{"compound": "Ni4TiP2 (110)", "space_group": "P42/mnm", "method": "ML-r²SCAN", "E_vac − EF [eV]": 4.52}